A fitted model's guesses for possibly hypothetical materials

1. V4SnSi7 (I212121, #24), v_Sn^0, Sn-rich: ML-r²SCAN energy of formation 1.18 eV
2. BiCuSe2 (P21/c, #14), V_Cu^0, Cu-rich: ML-r²SCAN energy of formation 0.22 eV
3. BiGa2AlS6 (C2/c), neutral Bi vacancy, Bi-rich: ML-r²SCAN+rVV10 energy of formation 3.49 eV
4. ScTh3P2O3N (P21/m, #11), V_Sc^0, Sc-rich: ML-r²SCAN energy of formation 7.06 eV
5. GaW4S8 (F-43m, #216), V_S^0, S-rich: ML-r²SCAN energy of formation 3.52 eV
6. Cu6GaSn (P-6m2, #187), V_Sn^0, Sn-rich: ML-r²SCAN energy of formation 1.13 eV
7. Ni2ZnS3 (Pnma, #62), V_S^0, S-rich: ML-r²SCAN energy of formation 2.50 eV
8. Pd5AgAl6 (P2/m, #10), V_Pd^0, Pd-rich: ML-r²SCAN energy of formation 1.61 eV